Surrogate-model predictions

surrogate r2SCAN+rVV10 run on hexagonal ZrNi3(0001)/trigonal MgCl2(0001) junction (remark: this method failed a lab check: work of separation) finished: separation work = 0.4 J/m^2
surrogate r2SCAN+rVV10 run on cubic TiN(100)/Cu3Au-type VIr3(111) junction finished: separation work = 2.5 J/m^2
surrogate r2SCAN+rVV10 run on ZrN(110)–Hf(0001) interface (remark: this method has passed no lab check, and failed one on pairs that react) finished: ideal work of separation (W_sep) = 3.6 J/m^2
surrogate r2SCAN+rVV10 run on tetragonal CaO2(001)/rhombohedral Ba2PCl(10-14) junction finished: separation work = 1.9 J/m^2
surrogate r2SCAN+rVV10 run on P63/mmc V2GaC(0001) on Fm-3m VH2(110) finished: separation work = 4 J/m^2
surrogate r2SCAN+rVV10 run on bcc Cs(110)/tetragonal Ta2Ni(211) junction finished: separation work = 0.9 J/m^2
surrogate r2SCAN+rVV10 run on cubic VFeSb(110)/TiO2(110) [P42/mnm] junction finished: separation work = 1.1 J/m^2
surrogate r2SCAN+rVV10 run on tetragonal WB(001)/CsCl-type YAg(100) junction finished: separation work = 3.7 J/m^2
surrogate r2SCAN+rVV10 run on Pm-3m FeNi3(100) on I4/mcm Fe2B(001) finished: separation work = 5.7 J/m^2
surrogate r2SCAN+rVV10 run on hexagonal VB2(10-12)/hexagonal SrAgP(10-10) junction (remark: this method failed a lab check: work of separation) finished: separation work = 1.7 J/m^2
surrogate r2SCAN+rVV10 run on rutile-structured GeO2(110)–Ca(001) interface (remark: this method failed a lab check: a work of adhesion's change between two substrates) finished: ideal work of separation (W_sep) = 2.6 J/m^2
surrogate r2SCAN+rVV10 run on hexagonal Ta4AlC3(0001)/cubic Nb3Ge(111) junction finished: separation work = 3.9 J/m^2